# ML estimates for real and hypothetical materials (not simulated directly)

When Sb on In's site in InAlSb2 [P-4m2] is calculated with ML-HSE06 hybrid DFT (remark: further charges may be stable), the ε(+1/0) − Ev is 0.73 eV. We ran ML-r2SCAN with HSE06 band edges on interstitial H in CaCo2O4 [Pnma] (remark: further charges may be stable) and found that its ε(+1/0) − Ev is 2.08 eV. When the Agᵢ defect in Ag₂Pt(IO₃)₆ [#4] is calculated with ML-r2SCAN with HSE06 band edges (remark: further charges may be stable), the ε(+1/0) − Ev is 2.25 eV. When vanadium substituting for Hf in HfS₂ [#166] is calculated with ML-r2SCAN+rVV10 with HSE06 band edges (remark: further charges may be stable), the ε(+1/0) − Ev is 0.39 eV. We ran ML-HSE06 hybrid DFT on F vacancy in Rb3ScF6 [P21/c] (remark: further charges may be stable) and found that its ε(+1/0) − Ev is 7.16 eV. When the Pm(V) defect in V₂O₅ [#63] is calculated with ML-HSE06 hybrid DFT (remark: further charges may be stable; 4f levels left out), the ε(+1/0) − Ev is 1.63 eV. We ran ML-HSE06 hybrid DFT on O vacancy in C7H4ONBr [P21] (remark: further charges may be stable) and found that its ε(+1/0) − Ev is 0.34 eV. We ran ML-HSE06 hybrid DFT on the v(In) defect in GdInO₃ [#185] (remark: further charges may be stable) and found that its ε(+1/0) − Ev is 1.12 eV. We ran ML-r2SCAN with HSE06 band edges on the F(Se) defect in Y₂O₂Se [#194] (remark: further charges may be stable) and found that its ε(+1/0) − Ev is 2.90 eV. We ran ML-HSE06 hybrid DFT on the La(Zn) defect in ZnGa₂Se₄ [#82] (remark: further charges may be stable) and found that its ε(+1/0) − Ev is 2.42 eV. When the v(Cl) defect in K₃ZnCl₅ [#2] is calculated with ML-DD-RSH-CAM (remark: further charges may be stable), the ε(+1/0) − Ev is 5.97 eV. When O vacancy in Y3TiO6 [P1] is calculated with ML-DD-RSH-CAM (remark: further charges may be stable), the ε(+1/0) − Ev is 2.44 eV.